YAs/AlGaN2(0001) by ML-r²SCAN => specific interface energy γ_i 1.37 J m-2
Co2CuO4 (#12) by ML-r²SCAN => free-carrier plasma frequency 1.41 eV
GaY4SbSe3S6 (#41) by ML-r²SCAN => bulk modulus B_0 54 GPa
Li7AsSe2 (#139) by ML-r²SCAN => estimated band gap E_g 1.81 eV
Ge0.90625Si0.09375–Zn0.5625Hg0.4375S heterointerface, strained to GaAs (110) by ML-HSE06 + SOC (remark: this method failed a lab check) => valence-band edge of Si0.09375Ge0.90625 above that of Hg0.4375Zn0.5625S 1.52 eV
amorphous Hf57Mo43 oxynitride with 39% N by ML-r2SCAN+rVV10 (remark: a learned potential made the glass) => formation energy per atom (E_form) -2.40 eV atom⁻¹
AlNbHfC (#164) by ML-GGA-PBEsol => E_f -0.64 eV atom⁻¹
SnLa2O2S3 (#62) by ML-r²SCAN (remark: without LO-TO splitting) => top zone-centre optical mode 533 cm-1
P42/mnm SnO2(110) grown on Pnma GeSe(100) by ML-r2SCAN+rVV10 with HSE06 band edges => valence-band edge of SnO2 above that of GeSe -3.06 eV
P42/mnm TiO2(110) grown on I41/amd BaCu2O2(001) by ML-r2SCAN+rVV10 with HSE06 band edges => valence-band edge of TiO2 above that of BaCu2O2 -2.20 eV
Na2Nd4Ga2H2O9 (P1) by ML-HSE06 (remark: 4f levels left out) => estimated band gap E_g 5.11 eV
amorphous Mg0.87B0.09Sc0.04O0.987N0.052 by ML-r2SCAN+rVV10 (remark: a learned potential made the glass) => formation energy per atom (E_form) -2.76 eV atom⁻¹
ScCo/4H-SiC(0001) by ML-r2SCAN with HSE06 band edges (remark: this method failed a lab check) => n-type Schottky barrier 1.26 eV
amorphous Co86Zr9Hf5 by ML-r²SCAN (remark: a learned potential made the glass) => mass density (ρ) 9.14 g/cm3
AlZn4Au3Sr2 (#115) by ML-r²SCAN => bulk modulus B_0 71 GPa
amorphous SiO2–HfO2 dielectric stack incorporating a layer of W–Te–O with cation fractions of 75% W and 25% Te by ML-r²SCAN (remark: a learned potential made the glass; this method failed a lab check; the HfO2 is largely crystalline) => Vth change -0.541 V
(111) Hf3Si surface (#86) by ML-r²SCAN => electron work function 3.69 eV
BiSnPd2La (#129) by ML-HSE06 => estimated band gap E_g 0.00 eV
amorphous Al43As42Ti15 oxynitride with 26% N by an ML model of a learned potential => mass density (ρ) 3.70 g/cm3
Hf (P63/mmc), dilute Ga solute by ML-r²SCAN => solution enthalpy referenced to the pure solute element -0.61 eV
CaLi4Sb2 (#166) by ML-r2SCAN+rVV10 => estimated band gap E_g 0.97 eV
Th6Te9SeO2 (#140) by ML-HSEsol => ion-clamped dielectric constant 10.8
1L BiOI on a ZrSiTe electrode by ML-r2SCAN+rVV10 with HSE06 band edges (remark: this method failed a lab check) => n-type Schottky barrier 0.10 eV
(010) CoCrTa3Zr3As4 surface (#8) by ML-r2SCAN+rVV10 => electron work function 3.99 eV